| formula | functional | remark | work of separation [J/m²] |
|---|---|---|---|
| bilayer SbSe2Br2 (group 12) | ML-r²SCAN+rVV10 | this method failed a lab check | 0.227 |
| bilayer SbS2 | ML-r²SCAN+rVV10 | this method failed a lab check | 0.318 |
| bilayer Ni2PTe2 | ML-r²SCAN+rVV10 | this method failed a lab check | 0.361 |
| bilayer Pb3As2Te6 | ML-r²SCAN+rVV10 | this method failed a lab check | 0.349 |
| bilayer Nb3IrS8 | ML-r²SCAN+rVV10 | this method failed a lab check | 0.354 |
| bilayer TaOsTe4 | ML-r²SCAN+rVV10 | this method failed a lab check | 0.364 |
| bilayer Ta2PtSe6 | ML-r²SCAN+rVV10 | this method failed a lab check | 0.343 |
| bilayer NbSe2I2 | ML-r²SCAN+rVV10 | this method failed a lab check | 0.232 |
| bilayer NaSb2O2I6 | ML-r²SCAN+rVV10 | this method failed a lab check | 0.239 |
| bilayer AuI | ML-r²SCAN+rVV10 | this method failed a lab check | 0.262 |
| bilayer Hf3Te2 | ML-r²SCAN+rVV10 | this method failed a lab check | 0.459 |
| bilayer CrSBr | ML-r²SCAN+rVV10 | this method failed a lab check | 0.239 |